Estimates, from a fitted model

Columns: ML-estimated melting temperature T_m [kelvins]; ML-estimated Debye temperature θ_D [K]; ML-estimated volume per atom [Å^3]; ML-estimated bulk modulus [GPa]
K0.09Rb0.91Br = 912 137 40.6 14.2
NaC₈ = 1735 604 10.57 99
La₂Sc₀.₇₅Mn₂.₁₈₁ = 1021 195 24.5 43.4
Co2Ag = 1388 328 13.17 143
BaAl₂(ClN)₂ = 1447 336 18.80 61
Ca₃Xe₂F₁₀ = 931 263 16.81 40.6
Ta₃Ir = 2940 330 16.82 274
CdPt₃ = 1654 233 15.73 212
RbMnI₃ = 793 112 38.9 13.9
PbBr₄ = 394 102 36.1 11.3
HoS₀.₉₉O₀.₀₁ = 2554 264 20.2 100
AgSe = 867 152 22.7 40.8
BePt = 2059 356 11.25 229
CuSi₂S₃I = 849 223 24.3 24.1
Na₂In₃CuSe₆ = 1013 190 26.6 32.5
Rh₂S₃F₁₈ = 392 209 13.79 14.6
RbYSe₂ = 1703 236 30.2 39.3
HfTi₂ = 1864 286 19.28 103
Pb₄SI₆ = 737 109 36.8 18.6
K₂HfBr₆ (Fm3̄m, no. 225) = 1021 137 32.8 14.3
TaAs0.0249P0.8051 = 2318 380 16.22 187
YbSi = 1672 289 21.4 78
Cl3In = 681 166 26.5 13.4
Sb2Rh3S2 = 1333 277 17.97 110